Rough figures, taken from calculations and perturbed at random

compound & symmetry & case & theory & remark & result \\
\hline
aluminum oxide & R3̄c, no. 167 & diffusion of the Be(Al)-V(Al) complex, corundum, charge state -4 & approximate r2SCAN meta-GGA & The guest and the vacancy have formal charges of one sign, so they may repel, and be kept together only by the definition & (0 0 1) in-plane migration barrier 2.61 eV \\
gallium(III) nitride & - & complex of interstitial F and B replacing Ga & approximate HSE06 hybrid DFT & B_Ga–F_i(+1) can rearrange into a lower defect; B_Ga–F_i can rearrange into a lower defect; the host may rearrange around B_Ga–F_i(+1); F_i can rearrange into a lower defect & pair binding energy (EF at the VBM, positive means attraction) 1.58 eV \\
alpha-quartz SiO2 & P3221 & As on Si's site next to C on O's site & approximate HSE06 hybrid DFT & As_Si–C_O(+1) can rearrange into a lower defect; As_Si–C_O can rearrange into a lower defect & pair binding energy ((As(Si)-C(O))• formed from As(Si)• + C(O)×, positive means attraction) 2 eV \\
monoclinic ZrO2 & P21/c & Mg on Zr's site next to N on O's site & approximate HSE06 hybrid DFT & Mg_Zr–N_O(+5) has rearranged away from the named sites; Mg_Zr–N_O(+5) may not be converged & pair binding energy ((Mg(Zr)-N(O))••••• formed from Mg(Zr)× + N(O)•••••, positive means attraction) 2.89 eV \\